| compound | space group | case | method | remark | result |
|---|---|---|---|---|---|
| Lu2In3P5 | R3m | temperature: 300 | ML-r2SCAN+rVV10 | - | isotropic average of the lattice thermal conductivity tensor at 300 K without isotopic disorder (phonon Boltzmann equation, r2SCAN meta-GGA) 7.9 W/mK |
| junction between InAsSb (50% Sb) and AlAsSb (18.75% Sb) (substrate: InAs0.4375P0.5625(110)) | - | - | ML-HSE06 + SOC | this method failed a lab check | VBO (InAs0.5Sb0.5 − AlAs0.8125Sb0.1875) 0.83 eV |